According to ML-hybrid DFT (HSE06), Si-site Al in BeSiAs<sub>2</sub> (space group I-42d, no. 122) (remark: further charges may be stable) has a transition level above valence band (0/-1) of 0.06 eV.